Machine-learning estimates, not calculations

Li3TaO4 (001) (C2/c) on LiF (100) (Fm-3m); ML-predicted r2SCAN+rVV10; work per unit area to separate the interface into two free surfaces 0.39 J/m²
Ni3Si (111) (Pm-3m) on TmAu (111) (Pm-3m); ML-predicted r2SCAN+rVV10; work per unit area to separate the interface into two free surfaces 3.18 J/m²
LiZn (100) (Fd-3m) on MgI2 (0001) (P-3m1); ML-predicted r2SCAN+rVV10 (remark: this method failed a lab check: work of separation); work per unit area to separate the interface into two free surfaces 0.21 J/m²
P-4m2 Ga2AsP(100) [zincblende (110)] on P-43m Cu3VSe4(110); ML-predicted r2SCAN+rVV10; work per unit area to separate the interface into two free surfaces 0.92 J/m²
Pm-3m YbHg(100) on I41md NbP(001); ML-predicted r2SCAN+rVV10; work per unit area to separate the interface into two free surfaces 2.83 J/m²
Immm RbO(011) on P3221 SiO2(10-10); ML-predicted r2SCAN+rVV10; work per unit area to separate the interface into two free surfaces 0.92 J/m²
Fd-3m PrPt2(110) on P63/mmc WB2(0001); ML-predicted r2SCAN+rVV10; work per unit area to separate the interface into two free surfaces 4.01 J/m²
Rh (001)/Ta2B (101); ML-predicted r2SCAN+rVV10 (remark: this method has passed no lab check, and failed one on pairs that react); reversible work per unit area to separate the interface into two free surfaces 5.7 J/m²